Estimated by a model fitted to DFT

Compound, Method, Interface separation energy [J/m^2]
platinum ditelluride (0001) on a Mo5Ge3(110) substrate, estimated r2SCAN+rVV10, 1.7